Surrogate-model predictions

At the ML-predicted DFT (r2SCAN) level, diffusion of O-site As via O vacancies in hexagonal lanthanum(III) oxide (1+ charge state) shows a migration barrier of 1.99 eV. At the estimated DFT (r2SCAN) level, interstitial P diffusion in diamond-cubic germanium (1- charge state) shows a migration barrier of 0.64 eV.